Calculated results with some random noise added

When interstitial F paired with C replacing Si in α-quartz SiO$_2$ is calculated with approximate HSE (remark: C_Si–F_i(+1) can rearrange into a lower defect; C_Si–F_i(0) can rearrange into a lower defect; C_Si–F_i can rearrange into a lower defect), the (+1/0) level relative to the valence band maximum is 1.71 eV.
We ran approximate HSE on Ti replacing Hf paired with Sr replacing Hf in monoclinic HfO$_2$ and found that its (−2/−3) level relative to the valence band maximum is 3.96 eV.
We ran approximate HSE on the O self-interstitial paired with the O self-interstitial in monoclinic Ga$_2$O$_3$ and found that its (0/−2) level relative to the valence band maximum is 2.57 eV.
When Sr replacing Zr paired with Sr replacing Zr in monoclinic ZrO$_2$ is calculated with approximate HSE (remark: the host may rearrange around Sr_Zr–Sr_Zr(-2)), the (−2/−4) level relative to the valence band maximum is 2.05 eV.
We ran approximate HSE on interstitial H paired with C replacing O in alpha-Al$_2$O$_3$ (R-3c, rhombohedral) (remark: the host may rearrange around C_O–H_i(-3)) and found that its (−1/−3) level relative to the valence band maximum is 7.76 eV.
When interstitial H paired with N replacing As in zinc-blende GaAs (F-43m, cubic) is calculated with approximate HSE, the (+1/0) level relative to the valence band maximum is 0.97 eV.
We ran approximate HSE on Be on Al's site next to Mg on Al's site in wurtzite AlN (P63mc) and found that its (−1/−2) level relative to the valence band maximum is 1.95 eV.